Values estimated by a neural network for possibly hypothetical materials (not calculations):

Calculations on Ca2SeS in P4/nmm with ML-r2SCAN yield a valence-band hole effective mass of 0.82 mₑ.
Calculations on amorphous silicon lanthanum magnesium oxide (La/(Si+La+Mg) = 0.17, Mg/(Si+La+Mg) = 0.1) with an ML model of a learned potential yield a ρ_mass of 3.03 g cm⁻³.
Calculations on Na4Be5Zn3Si2Se14 in Pmn2_1 with ML-r2SCAN yield a clamped-ion dielectric permittivity ε(∞) of 5.18.
Calculations on a (001)-oriented KSrCrO4 surface in Pnma with ML-r2SCAN yield an ionization energy of 2.21 eV.